In4GeS4 [Pa-3], (110) surface, from the bulk band edges
functional: ML-HSE06
valence band maximum below the vacuum level: 6.37 eV

V(110) bonded to scheelite-structured CaWO₄(112)
functional: ML-r2SCAN+rVV10
remark: this method failed a lab check
interface separation energy: 1.97 J/m2

Si₂H₆ClBr₅O₄ [P1̄, triclinic]
functional: ML-HSE06
predicted VBM–CBM gap: 5.49 eV

Im-3m Na(110) on C2/c LiTa3O8(110)
functional: ML-r2SCAN+rVV10 with HSE06 band edges
remark: this method failed a lab check
n-type SBH: 0.16 eV

TiP₂MoO₆ [R3, rhombohedral]
functional: ML-r2SCAN+U and HSE06
static k value: 9.5

Mo₂TeH₂ [P6₃/mmc, hexagonal], (0001) surface
functional: ML-r2SCAN+D4
electron work function: 4.49 eV

Cd₃B₂O₆ [Pnnm, orthorhombic], for T = 300 K
functional: ML-r2SCAN
κL (isotopically pure): 3.9 W m⁻¹ K⁻¹

melt-quenched amorphous As₂₇Ge₁₀Se₅₅Te₈
functional: an ML model of a learned potential
ρ: 4.28 g/cc

La2FeAlO6 [P21/c]
functional: ML-r2SCAN+U and HSE06
high-frequency relative permittivity: 4.66

Pr₃CF₅ [C2/m, monoclinic], neutral vacancy on the praseodymium sublattice, Pr-rich growth conditions
functional: ML-r2SCAN+rVV10
E_f: 5.72 eV

ZrSi contact on α-Ga₂O₃(0001)
functional: ML-r2SCAN
γ_int: -2.80 J/m2

IrY₂O₆ [P2₁2₁2₁, orthorhombic], temperature: 300
functional: ML-r2SCAN
lattice contribution to the thermal conductivity at 300 K (directional average, single isotope per element, r2SCAN + BTE): 3.5 W m⁻¹ K⁻¹

melt-quenched amorphous Hf₀.₇₂Y₀.₂Ta₀.₀₈O₁.₉₄
functional: ML-r2SCAN
remark: a learned potential made the glass
εs: 19.5

SnTaRu₂ [Fm3̄m, cubic], (1 1 1) surface
functional: ML-PBEsol
electron work function: 4.57 eV

WNi₇Cu₃Al₃Hf₂ [R3̄m, rhombohedral]
functional: ML-r2SCAN, quasi-harmonic to first order
direction-averaged linear expansion coefficient αL(300 K) computed with the r2SCAN functional: 10.6 ppm/°C

CrCaCsF₆ [Imma, orthorhombic]
functional: ML-r2SCAN+U
remark: without LO-TO splitting
highest Γ-point phonon frequency: 598 cm-1